Formula  Symmetry  Case  Theory  Remark  Result
Fm-3m Al(110) on I4/mmm Ba4As2O(110)  -  -  ML-r2SCAN+rVV10 with HSE06 band edges  this method failed a lab check  n-type Schottky barrier 0.4 eV
GdSi/AlN(10-10) interface  -  -  ML-r2SCAN  -  γ_int 1.7 J m⁻²
Nb3Ni4B4C3  I4/mmm  neutral B vacancy, B-rich  ML-r2SCAN  -  E_f 1.3 eV
RbPaVO4  P1  -  ML-HSE06  -  predicted E_gap 2.1 eV
Mg6In5Sb  P2/m  -  ML-r2SCAN  -  K_0 46 GPa
KNbO3/LaSc0.75Lu0.25O3 on BiGa0.75In0.25O3(001)  -  -  an ML model of a dielectric-dependent hybrid + SOC  this method failed a lab check  valence band step from LaSc0.75Lu0.25O3 to KNbO3 -0.4 eV
melt-quenched amorphous La19Si17.5O63.5  -  -  ML-r2SCAN+rVV10  a learned potential made the glass  Young's modulus 77 GPa
Tl2WO6  P2_1/c  -  ML-HSE06  -  predicted E_gap 2.4 eV